Estimates for ideal, clean interfaces

We ran estimated r2SCAN+rVV10 on Fm-3m LuS(100) on Pnma Ba3GeO(010) (remark: this method failed a lab check: work of separation) and found that its work of separation is 0.9 J/m².
We ran estimated r2SCAN+rVV10 on P-3m1 Sb2Te(0001) on R-3m Ca2PI(0001) (remark: this method failed a lab check: work of separation) and found that its work of separation is 0.2 J/m².
When cubic NbN (100)/rhombohedral RbDyS2 (11-20) is calculated with estimated r2SCAN+rVV10 (remark: this method failed a lab check: work of separation), the work of separation is 1 J/m².
We ran estimated r2SCAN+rVV10 on P63/mmc AuSn(10-10) on R-3m KNdS2(0001) (remark: this method failed a lab check: work of separation) and found that its work of separation is 0.4 J/m².
When hexagonal Cd (0001)/monoclinic CuAl (10-1) is calculated with estimated r2SCAN+rVV10, the work of separation is 1.6 J/m².
We ran estimated r2SCAN+rVV10 on tetragonal CdAs2 (100)/monoclinic Te2O5 (100) and found that its work of separation is 1.8 J/m².
We ran estimated r2SCAN+rVV10 on hexagonal Pd2Si (0001)/tetragonal Ca4Sb2O (001) (remark: this method failed a lab check: work of separation) and found that its work of separation is 1.4 J/m².
When cubic YH2 (110)/cubic BN (110) is calculated with estimated r2SCAN+rVV10 (remark: this method failed a lab check: work of separation), the work of separation is 1.9 J/m².